Estimates for ideal, clean interfaces

ML-r²SCAN+rVV10 predicts that NiSi2(111) (Fm-3m) on Ti2AlN(0001) (P6_3/mmc) has a work of separation of 4.09 J/m². ML-r²SCAN+rVV10 gives ScPd3(111) (Pm-3m) on Y3Ge4(001) (Cmcm) a work of separation of 2.58 J/m². ML-r²SCAN+rVV10 predicts that ZrSi2(010) (Cmcm) on Mg(10-10) (P6_3/mmc) has a work of separation of 2.11 J/m². ML-r²SCAN+rVV10 gives Cu(110) (Fm-3m) on Hf2Si(211) (I4/mcm) a work of separation of 3.52 J/m². ML-r²SCAN+rVV10 predicts that I-4 Cu2ZnSnS4(001) on I4/mmm Ba4As2O(001) has a work of separation of 2.11 J/m². ML-r²SCAN+rVV10 gives Li(110) (Im-3m) on BaO(100) (Fm-3m) (remark: this method failed a lab check: work of separation) a work of separation of 0.69 J/m². ML-r²SCAN+rVV10 gives KPrO2(10-14) (R-3m) on B6O(01-12) (R-3m) a work of separation of 1.43 J/m². ML-r²SCAN+rVV10 gives P63/mmc Re(10-10) on I-42d ZnSnAs2(110) (remark: this method failed a lab check: work of separation) a work of separation of 2.54 J/m². ML-r²SCAN+rVV10 predicts that HfSiO4(101) (I4_1/amd) on Cu2WS4(001) (I-42m) has a work of separation of 0.38 J/m². ML-r²SCAN+rVV10 gives I4/mmm In(001) on Pnma Ca2Sn(100) (remark: this method failed a lab check: work of separation) a work of separation of 1.21 J/m². ML-r²SCAN+rVV10 gives WC(10-10) (P-6m2) on Sb2Te3(0001) (R-3m) (remark: this method failed a lab check: work of separation) a work of separation of 0.58 J/m². ML-r²SCAN+rVV10 gives ScNi2(111) (Fd-3m) on CdSe(111)A (F-43m) (remark: this method failed a lab check: work of separation) a work of separation of 2.2 J/m². ML-r²SCAN+rVV10 predicts that P63/mmc AuSn(10-11) on Cmcm VB(010) has a work of separation of 3.15 J/m². ML-r²SCAN+rVV10 predicts that MgSiAs2(001) (I-42d) on BaWO4(001) (I4_1/a) has a work of separation of 0.85 J/m². ML-r²SCAN+rVV10 predicts that Sr2Nb5O9(001) (P4/mmm) on Na2PtO2(001) (Immm) (remark: this method failed a lab check: work of separation) has a work of separation of 1.04 J/m². ML-r²SCAN+rVV10 gives P-3m1 TiTe2(0001) on F-43m ZnS(111)A (remark: this method failed a lab check: work of separation) a work of separation of 0.29 J/m².